Output of a DFT surrogate (not simulated directly)

* amorphous Co53Mg36Ge11 oxide: ML-DFT-r2SCAN (remark: a learned potential made the glass) static dielectric constant 11.6
* monolayer SnS on NiAl(110): ML-r2SCAN+rVV10 with HSE06 band edges (remark: this method failed a lab check) E_c − E_F at the interface 0.99 eV
* Ca11Al14O32 (C2), Fe on Al's site: an ML model of the study of a defect (r2SCAN, against HSE06's band edges, with one trapped carrier's self-interaction removed) (remark: further charges may be stable) defect formation energy at mid-gap under the most favorable growth conditions 0.61 eV
* Ca2SnGeSi2O10 (P-1, no. 2): ML-DFT-HSE06 estimated energy gap 5.51 eV
* Ti5GaC2 (Immm): ML-DFT-r2SCAN bulk modulus 158 GPa
* Ba2TiO4 (P4122), O migration by the interstitial mechanism, path: the easiest: ML-r2SCAN on a learned potential's paths migration barrier 0.73 eV
* TiRu3 intermetallic (Pm-3m, no. 221), ruthenium diffusion via vacancies, path: the easiest: ML-r2SCAN on a learned potential's paths migration barrier 1.30 eV
* film of Tl(0001) on Al2O3(0001) (corundum type): ML-r2SCAN+rVV10 with HSE06 band edges E_c − E_F at the interface 4.79 eV
* K3Na2In3AgI18 (P-1): ML-r2SCAN+rVV10 effective mass of a hole (m*_h) 3.6 mₑ
* yttrium boron silicon titanium oxide glass (Y0.36B0.27Si0.22Ti0.15O1.685): ML-r2SCAN+rVV10 (remark: a learned potential made the glass) mass density 3.72 g/cm^3
* yttrium(III) fluoride (Pnma, no. 62), interstitial hydrogen: ML-DD-RSH-CAM (remark: further charges may be stable) E(+1/0) - E_VBM 8.21 eV
* LaScCu10 intermetallic (Pmmm, no. 47), (001) slab: an ML model of the study of adsorption in HSE06 (starting from r2SCAN+rVV10's structures) HSE06 adsorption energy of H -0.69 eV